Surrogate-model predictions

Crystal & Space group & Case & Functional & Result \\
\hline
monoclinic ZrO2 & - & Zr vacancy with a single Mn interstitial as its nearest neighbour & surrogate HSE06 & binding energy (positive if they attract) (v_Zr(-4) + Mn_i(+1) → v_Zr–Mn_i(-3)) 2.9 eV \\
HfZrO4 & Pc & Be on the Zr sublattice next to one Ta atom in place of a host Hf atom, an ordered alloy & estimated HSE06 & binding energy, neutral complex from neutral partners 3.92 eV \\
β-Ga2O3 & C2/m & Ba substituting for Ga paired with a Ca_Ga substitution & ML-predicted HSE06 & binding energy with pair and constituents neutral 1.05 eV \\
monoclinic HfO2 & - & 1NN complex of the Na interstitial with Sn at a site normally held by Hf & ML-estimated HSE06 & binding energy (Fermi level at the conduction band's bottom) 0.39 eV \\
C & Fd$\bar{3}$m & complex of a vanadium interstitial defect and Ge at a substitutional site & estimated HSE06 & complex binding energy (> 0 is attractive) for (Ge$_\text{C}$-vanadium$_\text{i}$)[0] from Ge$_\text{C}$[0] + vanadium$_\text{i}$[0] 0.85 eV \\
Si & - & complex of an interstitial Cl atom and an interstitial vanadium atom & ML-estimated DFT-HSE06 & Eb (Fermi level at the conduction band minimum, energy cost of separating the pair) 1.41 eV \\
2H-MoS2 & - & first-neighbour pair formed by a single Re atom replacing Mo and a single W atom replacing Mo & ML-predicted HSE06 & binding energy with the Fermi level at the conduction band's bottom -0.17 eV \\
hexagonal GaN & - & Cd atom occupying a Ga site paired with a N interstitial & ML-estimated HSE06 & association energy for Cd_Ga(0) + N_i(+2) → Cd_Ga–N_i(+2) 1.79 eV \\
θ-Al2O3 & - & Br on O's site next to Mg on Al's site & ML-HSE06 & binding energy of the pair in charge state +2 1.46 eV \\
ZnTe & F-43m & Sn_Zn-V_Zn pair & ML-HSE06 & binding energy, neutral complex from neutral partners 2.49 eV \\
anatase (TiO2) & - & S on O's site next to interstitial H & surrogate HSE06 & Fermi-level-dependent binding energy at mid-gap -0.14 eV \\
cubic Y2O3 & Ia-3 & Ge on Y's site next to In on Y's site & ML-HSE06 & neutral binding energy 0.21 eV \\
MgO & Fm-3m & C_O-Cl_i pair & estimated HSE06 & binding energy (positive if they attract) (C_O(0) + Cl_i(+1) → C_O–Cl_i(+1)) 2.19 eV \\
zinc-blende SiGe & - & vacancy of Si next to interstitial Mn, an ordered alloy & ML-estimated HSE06 & fixed-charge binding energy (q = 0) 2.15 eV \\
α-CaF2 & - & nearest-neighbor pair of Sr at a Ca site and P substituting for Ca & surrogate HSE06 & Fermi-level-dependent binding energy at the conduction band's bottom 0.43 eV \\
quartz (SiO2) & P3221 & substitutional Ag on the Si site paired with N substituting for O at nearest-neighbour distance & estimated HSE06 & binding energy (positive if they attract) (Ag_Si(0) + N_O(+1) → Ag_Si–N_O(+1)) 3.97 eV \\
h-BN & P63/mmc & O substituting for N paired with a single Al atom replacing B at nearest-neighbour distance & ML-HSE06 & pair binding energy (Al_B(0) + O_N(+1) → Al_B–O_N(+1)) 1.15 eV \\
zinc-blende GaAs & - & Cd-on-Ga substitution and the Be interstitial side by side & surrogate HSE06 & binding energy for all-neutral constituents 1.65 eV \\
zincite (ZnO) & - & Fe on Zn's site next to Ga on Zn's site & ML-predicted HSE06 & energy released by the reaction Fe_Zn(0) + Ga_Zn(+1) → Fe_Zn–Ga_Zn(+1) 0.02 eV \\
zinc-blende InP & - & Ge at an In site next to a Co interstitial & ML-predicted HSE06 & binding energy when E_F lies at mid-gap -0.31 eV \\
cubic Sc2O3 & Ia-3 & C_O-Sr_Sc complex & ML-HSE06 & association energy for C_O(+6) + Sr_Sc(-1) → C_O–Sr_Sc(+5) 2.07 eV \\
CuAu-I ordered InGaAs2 & P-4m2 & complex of one Fe atom in place of a host In atom and the Al-on-Ga substitution at nearest-neighbour separation, an ordered alloy & ML-predicted HSE06 & binding energy evaluated at the valence band's top 0.01 eV \\
rutile GeO2 & - & interstitial Li and a single Fe interstitial on neighbouring sites & ML-estimated HSE06 & E_B (neutral) 0.37 eV \\
diamond-cubic Ge & Fd-3m & 1NN complex of P substituting for Ge with the Cu interstitial & ML-estimated HSE06 & binding energy when E_F lies at the conduction band's bottom 0.12 eV \\
orthorhombic Si2N2O & - & Be_Si-C_N complex & estimated HSE06 & binding energy in the neutral charge state 1.32 eV \\
cuprite Cu2O & - & Ga on Cu's site next to Ge on Cu's site & ML-HSE06 & pair binding energy (Ga_Cu(0) + Ge_Cu(-1) → Ga_Cu–Ge_Cu(-1)) 0.1 eV \\
rutile SnO2 & - & calcium at a tin site next to indium replacing a tin atom & surrogate HSE06 & fixed-charge binding energy for Ca_Sn(0) + In_Sn(0) → Ca_Sn–In_Sn(0) 0.95 eV \\
4H-SiC & - & nearest-neighbor pair of substitutional Pt on the C sublattice and a C_Si substitution & ML-HSE06 & fixed-charge binding energy (q = -2) 2.02 eV \\
litharge-type SnO & - & H at an interstitial site adjacent to the Mg_Sn substitutional defect & ML-predicted HSE06 & energy gain upon Mg_Sn(-2) + H_i(+1) → Mg_Sn–H_i(-1) 0.87 eV \\
zinc-blende CdTe & - & I_Te-Si_Cd pair & ML-estimated HSE06 & defect-pair binding energy for I_Te(+1) + Si_Cd(0) → I_Te–Si_Cd(+1) 0.52 eV \\